Values estimated by a neural network for possibly hypothetical materials (not calculations):

[ML-DFT-r2SCAN] La2NiSi [P21/m], (20-1) surface: work function = 2.5 eV
[ML-r2SCAN+rVV10, quasi-harmonic to first order] Ba8PdN2 [C2/m]: mean linear thermal expansion at 300 K by r2SCAN = 19 10⁻⁶/K
[ML-r2SCAN+rVV10 with HSE06 band edges] tetragonal MnIr(110) on top of rhombohedral aluminum fluoride (11-20) (remark: this method failed a lab check): electron barrier = 3.3 eV
[ML-DFT-r2SCAN] Ca5V3O13 [P63/m, no. 176], (10-14) surface: ionization energy = 5.7 eV